Properties predicted by machine learning for materials that may not exist (not simulated directly)

According to ML-DFT-r2SCAN, amorphous Fe65P24Co11 (remark: a learned potential made the glass) has a formation energy of -0.2 eV/atom.

According to ML-DFT-PBEsol, CaCr2Si2 (space group I4/mmm, no. 139) has a phonon-limited resistivity at 300 K of 40 μΩ cm.

According to ML-DFT-r2SCAN, MgZn3O4 (space group Pm-3m, no. 221) (temperature: 300 K) has an isotopically pure lattice thermal conductivity of 13 W/(m K).

At the ML-r2SCAN+rVV10 level, non-crystalline La22.6Zr8.5Ti5.9O62.9 (remark: a learned potential made the glass) shows a density of 5.8 g/cm³.

At the ML-r2SCAN+rVV10 level, Ba2BiAgP2 (space group C2/m, no. 12) shows a plasma frequency of 1.1 eV.

At the ML-DFT-r2SCAN level, non-crystalline Hf23.4Ba9.3B4.5O62.8 (remark: a learned potential made the glass) shows a static dielectric constant of 15.

According to ML-r2SCAN+U and HSE06, TbMg(SO4)(OH)3 (space group C2/m, no. 12) has an electronic permittivity of 2.7.

According to ML-r2SCAN with HSE06 band edges, interstitial S in Rb2PbZnS4 (space group I-42m) (in the growth that favours it most) (remark: further charges may be stable) has a formation energy with Fermi level in mid gap of 1.1 eV.

According to ML-r2SCAN+rVV10, the (11-1) surface of Cs2Dy2MgP4Se11 (space group P-1) (remark: 4f levels left out) has an ionization energy of 5.0 eV.

At the ML model of the study of adsorption in HSE06 (starting from r2SCAN+rVV10's structures) level, Mo3Pd5(001) surface (space group Pmm2, no. 25) shows an adsorption energy of S by HSE06 of -1.9 eV.

At the ML-DFT-r2SCAN level, C6H8O2N3Cl (space group P2_1/c, no. 14) shows a bulk modulus of 14 GPa.

At the ML-DFT-r2SCAN level, the NbLa–HfO2 interface (remark: a learned potential made the glass; this method failed a lab check) shows an effective work function of 3.3 eV.